A fitted model's guesses for possibly hypothetical materials (not calculations):

Compound & Method & Conduction band step from PbTiO3 to Cs2TeBr6 [eV] \\
\hline
Fm-3m cesium tellurium bromide (100)/P4mm lead titanate (100) heterointerface & ML-r²SCAN+rVV10 with HSE06 band edges & -0.57 \\